ML-r²SCAN gives orthorhombic O2Au5P4 (No. 69) an atomization energy per atom of 3.7 eV/atom.